Surrogate-model predictions

cubic NbC(100)/hexagonal AuSn(0001) junction | ML-r2SCAN+rVV10 | W_sep: 1.64 J/m2
cubic TbHg(110)/orthorhombic ThS₂(100) junction | ML-r2SCAN+rVV10 (remark: this method failed a lab check: work of separation) | W_sep: 1.65 J/m2
Fm-3m NaI(100) on I4/mmm Sr4As2O(001) | ML-r2SCAN+rVV10 | W_sep: 0.35 J/m2
L10 NbIr(101)/rock-salt ErAs(100) junction | ML-r2SCAN+rVV10 | W_sep: 2.53 J/m2
cubic KCl(100)/rock-salt KI(100) junction | ML-r2SCAN+rVV10 | W_sep: 0.18 J/m2
TiSi₂(111) [Fddd]/fcc Co(110) junction | ML-r2SCAN+rVV10 | W_sep: 3.93 J/m2
tetragonal MoSi₂(101)/cubic SrTl(100) junction | ML-r2SCAN+rVV10 | W_sep: 2.23 J/m2
hexagonal MnSb(101̄1)/hexagonal Ti(0001) junction | ML-r2SCAN+rVV10 | W_sep: 3.47 J/m2
trigonal Ti₆O(101̄0)/β-Ta₂N(0001) junction | ML-r2SCAN+rVV10 | W_sep: 4.69 J/m2
orthorhombic PdGe(101)/bcc W(100) junction | ML-r2SCAN+rVV10 | W_sep: 4.28 J/m2
trigonal SiTe₂(101̄0)/TiO₂(101) [I4₁/amd] junction | ML-r2SCAN+rVV10 (remark: this method failed a lab check: work of separation) | W_sep: 0.23 J/m2
I4/mcm Ta2B(211) on P-62m Pt2Ge(10-10) | ML-r2SCAN+rVV10 | W_sep: 4.43 J/m2